{"formula": "K2SnP2", "sg": "Ibam", "case": "(010) surface", "xc": "ML-r2SCAN+rVV10", "estimated surface gap [eV]": 1.74}